Estimates, from a fitted model

Columns: ML-estimated Knoop hardness [GPa]; ML-estimated modulus of compression [GPa]; ML-estimated formation enthalpy [eV per atom]
Ho3Cr2Co2Cu6Si4: 6.3 126 -0.45
Ba2Cu2Cd2S5: 2.0 54 -1.25
Sm5Bi3O12: 5.6 88 -2.81
MnO4 (P21/c, no. 14): 1.8 14.7 -0.86
Ir3In: 4.8 253 -0.06
TiInFeCoNi: 5.6 145 -0.28
ZrTa2O7: 9 169 -3.26
Ta4AlN3: 7.4 284 -0.98
Hf0.31Zr0.69B2: 20 240 -1.08
NaLaEuSe3: 1.7 39.6 -2.07
P0.98Re0.02: 4.3 27.4 -0.04
ordered TiSn0.5Si0.5: 7.1 119 -0.60
V3SnC: 5.2 170 -0.40
Ta0.98Re0.02: 1.6 201 -0.04
Ca0.931Mg2.061Al0.0078Pt0.0002 (P63/mmc, no. 194): 2.0 31.6 -0.12
NiPb2: 2.1 71 -0.02
SmPS: 4.7 90 -1.77
NaH2AsO4: 1.6 31.5 -1.50
Ta5AlSn3: 6.3 163 -0.20
Zr1.76Ti0.24O4: 10 174 -3.70
SrMoS4: 1.7 38.1 -1.12
Cr2Ga: 4.5 156 -0.06
Hf4MoC5: 27 257 -0.89
YHfAg4: 2.0 98 -0.22
Li6Mn8Se1.1S9.9: 2.2 48.6 -1.18
KAgSnSe3: 1.0 20.9 -0.64
ZrP3: 8 111 -0.85
V3.5Ge0.5: 7.7 175 -0.22
K2Sm2As2O9: 3.9 76 -2.64
Si2.7Ge0.3N4: 26 232 -1.16
MoRu2: 5.7 290 -0.03
CdGaMo2: 4.2 155 0.00